Estimated by a model fitted to DFT

Task: estimate the ML-predicted HSE06 result for a complex of an Ag substitutional and Cr in an interstitial position in diamond cubic silicon [Fd-3m, No. 227].
Answer: binding energy Eb (Fermi energy at the valence band edge, positive = bound) 0.87 eV